ML-r2SCAN+rVV10 predicts that P63/mmc K3As(0001) on R-3c Ga2O3(10-11) (remark: this method failed a lab check) has a work of separation of 1.17 J/m².